Estimated by a model fitted to DFT

RbNdO₂ (10-14)/CaCd₂As₂ (10-11) junction | ML-r²SCAN+rVV10 | ideal work of separation (W_sep) 0.59 J/m^2
NbIr (100)/Mo₃Si (110) junction | ML-r²SCAN+rVV10 | ideal work of separation (W_sep) 5.9 J/m^2
cubic CdSe (110)/ZnO (10-10) junction | ML-r²SCAN+rVV10 | ideal work of separation (W_sep) 0.69 J/m^2
Nb₂AlC (10-10)/W₂B (101) junction | ML-r²SCAN+rVV10 | ideal work of separation (W_sep) 3.34 J/m^2
BaMoO₄ (001)/ZnSe (100) junction | ML-r²SCAN+rVV10 | ideal work of separation (W_sep) 0.72 J/m^2
Pd (111) on top of TiO₂ (100) (rutile type) | ML-r²SCAN+rVV10 (remark: this method failed a lab check: a work of adhesion's change between two substrates) | separation work 0.87 J/m^2
TlCl (100)/Ag₂BaS₂ (0001) junction | ML-r²SCAN+rVV10 | ideal work of separation (W_sep) 0.46 J/m^2
Ir (111) on top of anti-rutile-type Ti₂N (101) | ML-r²SCAN+rVV10 (remark: this method has passed no lab check, and failed one on pairs that react) | separation work 4.32 J/m^2